{"compound": "amorphous Se71Ti29 oxynitride with 34% N", "method": "ML-r²SCAN", "remark": "a learned potential made the glass", "formation energy E_f [eV atom⁻¹]": -1.42}
{"compound": "Sr2ZnPdO5", "space_group": "Cmc2_1", "system": "Li substitutional on Sr (Li_{Sr})", "method": "ML-HSE06", "remark": "further charges may be stable", "(1+/0) CTL above the VBM [eV]": 0.17}
{"compound": "non-crystalline B12W71Zr17", "method": "ML-r²SCAN", "remark": "a learned potential made the glass", "ΔE_f [eV atom⁻¹]": 0.24}
{"compound": "Ru2Be2Ga", "space_group": "I4/mmm", "system": "(001) surface", "method": "ML-r²SCAN", "E_ads(H) from r2SCAN [eV]": -0.69}
{"compound": "NbC (100)/monolayer InSe contact", "method": "ML-r2SCAN+rVV10", "work per unit area to rigidly separate the interface [J/m^2]": 0.53}
{"compound": "barium hexafluorohafnate (BaHfF6)", "space_group": "Cmme", "method": "ML-r²SCAN", "heat of formation [eV atom⁻¹]": -3.92}
{"compound": "C18H51O13Sc18 glass (ρ = 2.284 g/cm³)", "method": "ML-r2SCAN+rVV10", "remark": "a learned potential made the glass", "ΔE_f [eV atom⁻¹]": -0.95}
{"compound": "InN", "space_group": "F-43m", "system": "Mg on In's site", "method": "ML-r2SCAN with HSE06 band edges", "remark": "further charges may be stable", "(0/1-) CTL above the VBM [eV]": 0.06}
{"compound": "GdClO5", "space_group": "C2/c", "method": "ML-r²SCAN", "valence-band hole effective mass [m_0]": 4.2}
{"compound": "(1 0 0)-oriented Ag2InGeS4 surface", "space_group": "I-4", "method": "ML-r²SCAN", "electron work function [eV]": 5.02}
{"compound": "Ca2In17", "space_group": "R-3m", "method": "ML-r²SCAN", "heat of formation [eV atom⁻¹]": -0.14}
{"compound": "P21/m TaSe3(10-1) on Fm-3m Li2Se(111)", "method": "ML-r2SCAN+rVV10", "remark": "this method failed a lab check", "ideal work of separation (W_sep) [J/m^2]": 0.25}
{"compound": "MgIn2S4 (100) covered by Pt2Si (112)", "method": "ML-r2SCAN+rVV10 with HSE06 band edges", "remark": "this method failed a lab check", "electron barrier height [eV]": 0.53}
{"compound": "Cd2NiFe10Sn2O22", "space_group": "P-3m1", "method": "ML-r2SCAN+U", "B_0 [GPa]": 172}
{"compound": "(11-20)-oriented ScZn12NiPt6 surface", "space_group": "R3m", "method": "an ML model of the study of adsorption in HSE06 (starting from r2SCAN's structures)", "HCOO adsorption energy (HSE06) [eV]": -2.30}
{"compound": "KYSiSe4", "space_group": "P2_1", "method": "ML-r²SCAN", "remark": "without LO-TO splitting", "maximum zone-center phonon frequency (no LO-TO splitting) [cm^-1]": 461}
{"compound": "Ba2CaTe3", "space_group": "P-3m1", "system": "F substitutional on Te (F_{Te})", "method": "ML-r2SCAN+rVV10 with HSE06 band edges", "remark": "further charges may be stable", "(1+/0) CTL above the VBM [eV]": 2.14}
{"compound": "In0.5Ga0.5As/GaAs0.75P0.25 on GaAs(001)", "method": "ML-HSE06 with spin–orbit coupling", "remark": "this method failed a lab check", "VBO (In0.5Ga0.5As relative to GaAs0.75P0.25) [eV]": 0.26}
{"compound": "Ni4Al3Si", "space_group": "R3", "method": "ML-r²SCAN", "bare plasma frequency ω_pl [eV]": 4.10}
{"compound": "Al0.9375Ga0.0625As0.125P0.875–GaP0.3125Sb0.6875 heterointerface (substrate: GaAs(001))", "method": "ML-HSE06 with spin–orbit coupling", "remark": "this method failed a lab check", "VBO (Al0.9375Ga0.0625As0.125P0.875 relative to GaP0.3125Sb0.6875) [eV]": -1.57}
{"compound": "Zr4V4SiAgGe4", "space_group": "Immm", "method": "ML-r²SCAN", "predicted E_g [eV]": 0.00}
{"compound": "NbTe2/AlGaN2 (000-1)", "method": "ML-r2SCAN with HSE06 band edges", "remark": "this method failed a lab check", "electron barrier height [eV]": 2.40}
{"compound": "BaIrAgAl", "space_group": "F-43m", "method": "ML-r²SCAN", "heat of formation [eV atom⁻¹]": -0.27}
{"compound": "BaGa2GeTe5", "space_group": "Pm", "system": "Co on Ba's site", "method": "ML-HSE06", "remark": "further charges may be stable", "(0/1-) CTL above the VBM [eV]": 0.63}